Estimates, from a fitted model

For each compound: ML-estimated band gap [eV]; ML-estimated thermal conductivity [W/(m K)]; ML-estimated temperature of fusion [K]; ML-estimated Debye temperature θ_D [kelvin]
RbLaPbO3 3.09 1.1 1347 211
Mn(AsO2)2 3.18 2.6 949 299
K0.4Rb0.6Br 6.89 1.8 902 145
NaGaGe3S0.05Se7.95 2.38 0.73 872 193
Li10Zn4Si4S17 4.03 3.1 1255 373
Ag2CdSiTe4 1.43 0.57 984 163
Er2HfS5 1.44 1.5 1881 298
SrFePt2O5.52Cu0.48 0.83 3.2 1537 342